Machine-learning estimates, not calculations

When the complex formed by a Zr vacancy and Zr-site Sc in HfZrO₄ (space group Pc, #7) (long-range-ordered alloy) is calculated with estimated HSE06 hybrid DFT, the pair binding energy (Sc_Zr× + V_Zr× → (Sc_Zr–V_Zr)×, positive if bound) is 0.74 eV.
When Iᵢ diffusion in α-quartz GeO₂ (+3 charge state) is calculated with ML-estimated HSE06 hybrid DFT, the migration barrier is 1.2 eV.
When the complex formed by interstitial Mn and Si-site Ti in 4H-SiC is calculated with ML-predicted HSE06 hybrid DFT, the pair binding energy (Ti_Si× + Mnᵢ• → (Ti_Si–Mnᵢ)•, positive if bound) is 0.79 eV.
When S on N's site next to Ti on Si's site in beta-Si3N4 (space group P63/m) is calculated with estimated HSE06 hybrid DFT, the pair binding energy (neutral defects, positive if bound) is 2.29 eV.